# Neural-network predictions for known or invented materials

Within ML-r2SCAN+rVV10, ZnLa<sub>2</sub>Se<sub>4</sub> (Fd-3m, cubic) (calculated at 300 K) is found to have an isotopically pure lattice thermal conductivity of 2.12 W/(m·K).
glassy 77Y<sub>2</sub>O<sub>3</sub>-23P<sub>2</sub>O<sub>5</sub> (mol%) was studied in ML-r2SCAN with HSE06's shift (remark: a learned potential made the glass; this method failed a lab check), where its predicted E<sub>Tauc</sub> equals 5.78 eV.
Within an ML model of the study of adsorption in HSE06 (starting from r2SCAN's structures), Sc<sub>3</sub>Ge<sub>4</sub> (0 2 3) (Cmcm, orthorhombic) is found to have an E<sub>ads</sub>(H) from HSE06 of -0.24 eV.
U<sub>6</sub>Fe<sub>5</sub>C<sub>3</sub>N<sub>7</sub> (10-11) (R3, rhombohedral) was studied in ML-r²SCAN, where its E<sub>vac</sub> − E<sub>F</sub> equals 3.19 eV.
Sr<sub>2</sub>AgIn<sub>8</sub> (P4/mmm, tetragonal) was studied in ML-r²SCAN, where its plasma frequency ω<sub>p</sub> equals 5.38 eV.
Within ML-r²SCAN, Mn<sub>5</sub>Al (P1, triclinic) is found to have an intrinsic resistivity at 300 K of 93 μΩ cm.
Zr<sub>5</sub>Al<sub>3</sub>O (P6<sub>3</sub>/mcm, hexagonal) was studied in ML-r²SCAN, where its intrinsic resistivity at 300 K equals 123 μΩ cm.
Within ML-r2SCAN+rVV10, NaCdIn<sub>3</sub>Cl<sub>6</sub> (P-1, triclinic) (remark: without LO-TO splitting) is found to have a highest Γ-point phonon frequency of 237 cm^-1.
BaZn<sub>2</sub>V<sub>2</sub>O<sub>8</sub> (R-3, rhombohedral) was studied in ML-HSE06, on the structure from r2SCAN, where its ion-clamped dielectric constant from the HSE06 hybrid functional equals 3.78.
TiCu on AlGaN2(000-1) was studied in ML-r2SCAN with HSE06 band edges (remark: this method failed a lab check), where its n-type Schottky barrier height equals 1.27 eV.
Within ML-r²SCAN, Mg<sub>8</sub>RuAg<sub>2</sub> (Immm, orthorhombic) (remark: without LO-TO splitting) is found to have a highest Γ-point phonon frequency of 316 cm^-1.
the InP(110)/VSi<sub>2</sub> interface was studied in ML-r²SCAN, where its interface energy equals 1.62 J m⁻².
Within ML-r2SCAN+rVV10, glassy S<sub>44</sub>Ge<sub>22</sub>In<sub>7</sub>Se<sub>27</sub> (remark: a learned potential made the glass) is found to have a Young's modulus E of 17.7 GPa.
Ag<sub>2</sub>Au<sub>5</sub>Zn<sub>5</sub> (1 1 1) (C2/m, monoclinic) was studied in ML-r²SCAN, where its surface energy per unit area equals 0.97 J m⁻².
amorphous Si39B30H31 at 2.331 g/cm³ was studied in ML-r²SCAN (remark: a learned potential made the glass), where its ε(0) equals 16.5.
Within ML-r2SCAN+rVV10, LaPO4 (I41/amd) is found to have a compression modulus of 131 GPa.
Within ML-r²SCAN, glassy 26B<sub>2</sub>O<sub>3</sub>-45.2SiO<sub>2</sub>-11Na<sub>2</sub>O-17.8GeO<sub>2</sub> (mol%) (remark: a learned potential made the glass) is found to have an ε(0) of 4.81.
Within ML-r2SCAN+rVV10, AsBi (11-20) (P6<sub>3</sub>/mmc, hexagonal) is found to have an E<sub>vac</sub> − E<sub>F</sub> of 4.23 eV.
Within an ML model of a learned potential, glassy 93.2SiO<sub>2</sub>-4.7La<sub>2</sub>O<sub>3</sub>-2.1MgO (mol%) is found to have a density ρ of 2.55 g/cm3.
Within ML-r²SCAN, the Au–P antisite pair in Sr<sub>2</sub>AuP (Fm-3m, cubic) (charge: 0) is found to have a close anti-site pair energy of 1.04 eV.
a GaN channel with an amorphous Ti<sub>0.8</sub>Sr<sub>0.2</sub>O<sub>1.1</sub>N<sub>0.47</sub> dielectric was studied in ML-r2SCAN with hybrid band edges (remark: a learned potential made the glass; this method failed a lab check), where its ΔE<sub>c</sub> (Ti<sub>0.8</sub>Sr<sub>0.2</sub>O<sub>1.1</sub>N<sub>0.47</sub> minus GaN) equals 0.55 eV.
Within ML-r2SCAN+U, the neutral V<sub>O</sub> defect in CaMg<sub>7</sub>O<sub>12</sub> (Im-3, cubic) (oxygen-rich environment) is found to have a formation energy E<sub>f</sub> of 0.87 eV.
glassy 83.7SiO<sub>2</sub>-11Al<sub>2</sub>O<sub>3</sub>-5.2La<sub>2</sub>O<sub>3</sub> (mol%) was studied in ML-HSE06 (remark: a learned potential made the glass), where its predicted gap with tail states equals 5.75 eV.
Within ML-r²SCAN, Hf2Ga3 on Si(110) is found to have an interface energy of 0.72 J m⁻².